According to ML-r2SCAN + SOC, Rh2SiSe5 in C2/m has a r2SCAN gap with the coupling of 0.6 eV.
At the ML-r2SCAN + SOC level, KSn(SeO4)F in P-1 shows a r2SCAN gap with the coupling of 3.8 eV.